1. Fm-3m SrTe(100)/I-42d CdSiAs2(110) stack: ML-r2SCAN+rVV10 (remark: this method failed a lab check) work of separation W_sep 0.4 J/m^2
2. Pna2_1 BeSiN2(010)/Pm-3m BaSnO3(100) stack: ML-r2SCAN+rVV10 (remark: this method failed a lab check) work of separation W_sep 2.4 J/m^2
3. Pm-3m VTc(110)/Pm-3m BaSnO3(110) stack: ML-r2SCAN+rVV10 (remark: this method failed a lab check) work of separation W_sep 3.1 J/m^2
4. Pnma NaMgF3(001) on P-43m Cu3VS4(110): ML-r2SCAN+rVV10 (remark: this method failed a lab check) work of separation W_sep 0.6 J/m^2
5. P21/m Ta2Se3(10-1) on P63/mmc InGaO3(10-12): ML-r2SCAN+rVV10 (remark: this method failed a lab check) work of separation W_sep 0.8 J/m^2
6. I4_1/amd Sn(100)/I-4 Cu2ZnSnS4(100) stack, fit 2: ML-r2SCAN+rVV10 (remark: this method failed a lab check) work of separation W_sep 0.9 J/m^2
7. C2/m ZnV2O6(10-1)/R3m MoS2(0001) stack: ML-r2SCAN+rVV10 (remark: this method failed a lab check) work of separation W_sep 0.3 J/m^2
8. C2/m As2Te3(100)/I4_1md NbP(103) stack: ML-r2SCAN+rVV10 (remark: this method failed a lab check) work of separation W_sep 0.7 J/m^2
9. P213 FeSi(110) on I-42d ZnGeP2(110): ML-r2SCAN+rVV10 (remark: this method failed a lab check) work of separation W_sep 2.1 J/m^2
10. Fm-3m Pt(100)/Pm-3m ScF3(110) stack: ML-r2SCAN+rVV10 (remark: this method failed a lab check) work of separation W_sep 0.6 J/m^2
11. C2/m Ni3Sn4(20-1) on Pnma CoB(210): ML-r2SCAN+rVV10 (remark: this method failed a lab check) work of separation W_sep 2.8 J/m^2
12. Fm-3m Pt(100)/I-42d SiO2(101) stack: ML-r2SCAN+rVV10 (remark: this method failed a lab check) work of separation W_sep 2.0 J/m^2